cubic AcH₂(111)/tetragonal ZrO₂(001) stack | ML-r2SCAN+rVV10 (remark: this method failed a lab check) | work of separation: 1.5 J/m2